Surrogate-model predictions for known or invented materials.

ML-r2SCAN predicts that NiMg14La (Amm2) has an elastic constant C66 of 28.6 GPa.
ML-r2SCAN predicts that Ni5CuAl2 (I4/mmm) has an elastic constant C66 of 118.8 GPa.
ML-r2SCAN gives Ge5Ni2Bi (I4/mcm) an elastic constant C66 of 30.3 GPa.
ML-r2SCAN gives Ru2CaSrO2F8 (P1) an elastic constant C66 of 25.5 GPa.
ML-r2SCAN gives MnLa2CaSr (I4/mmm) an elastic constant C66 of 14.7 GPa.
ML-r2SCAN predicts that Cu3Pd2Sc (C2/c) has an elastic constant C66 of 53.9 GPa.
ML-r2SCAN gives Al4Ir5Nb (P4/mmm) an elastic constant C66 of 132.4 GPa.
ML-r2SCAN gives Sn3Zn4ScSr2 (P-4m2) an elastic constant C66 of 33.2 GPa.
ML-r2SCAN gives Zr2WGe2 (C2/m) an elastic constant C66 of 107.7 GPa.
ML-r2SCAN gives SnTiO4 (Cmmm) an elastic constant C66 of 41.5 GPa.
ML-r2SCAN predicts that GaWTaTi (P4mm) has an elastic constant C66 of 98.2 GPa.
ML-r2SCAN predicts that Zr2AuIn (I4/mmm) has an elastic constant C66 of 63.3 GPa.
ML-r2SCAN gives Mn2IrCoBa (I-4m2) an elastic constant C66 of 41.0 GPa.
ML-r2SCAN gives Al4CuLu2O10 (P21/c) an elastic constant C66 of 103.4 GPa.
ML-r2SCAN predicts that HfCo2Rh5 (I4/mcm) has an elastic constant C66 of 107.2 GPa.
ML-r2SCAN+rVV10 gives C6H6NKO3Se (P21/c) an elastic constant C66 of 6.7 GPa.
ML-r2SCAN gives Al4GaIn3Ca2 (P-4m2) an elastic constant C66 of 19.3 GPa.
ML-r2SCAN gives Ti9Mn3Ca (C2/m) an elastic constant C66 of 47.3 GPa.
ML-r2SCAN+U gives MnLaHgSbO6 (Pc) an elastic constant C66 of 48.5 GPa.
ML-r2SCAN+rVV10 and r2SCAN gives HfAg2K2Te4 (C222) an elastic constant C66 of 12.0 GPa.
ML-r2SCAN gives SrAg4Ge2B16Se15S8 (P1) an elastic constant C66 of 28.5 GPa.
ML-r2SCAN+rVV10 predicts that In3Sc15Se5S15 (Pmmm) has an elastic constant C66 of 43.6 GPa.
ML-r2SCAN+U gives Co2Mn2TeSeO11 (C2) an elastic constant C66 of 81.4 GPa.
ML-r2SCAN gives Sr2NiCu3Zn4 (P-4m2) an elastic constant C66 of 12.7 GPa.
ML-r2SCAN gives Ti2Ni9Zr (P4/mmm) an elastic constant C66 of 129.8 GPa.
ML-r2SCAN+rVV10 and r2SCAN predicts that AuClF6 (P21) has an elastic constant C66 of 6.1 GPa.
ML-r2SCAN gives RhNiZnAl (P4mm) an elastic constant C66 of 121.4 GPa.
ML-r2SCAN gives Te2Co2Ga (Immm) an elastic constant C66 of 37.6 GPa.
ML-r2SCAN gives Ti8RhPd3 (P4/mmm) an elastic constant C66 of 63.5 GPa.
ML-r2SCAN predicts that Ti4Ta2Mo (P-1) has an elastic constant C66 of 47.1 GPa.
ML-r2SCAN+U predicts that Ruddlesden–Popper Ti3Gd2Na2O10 has an elastic constant C66 of 79.9 GPa.
ML-r2SCAN+rVV10 gives C14H20CoN18Te2 (P-1) an elastic constant C66 of 8.7 GPa.